## amorphous 56.2P$_2$O$_5$-43.8ZrO$_2$ (mol%)
ML-r²SCAN+rVV10 results
remark: a learned potential made the glass
Young's modulus E: 63 GPa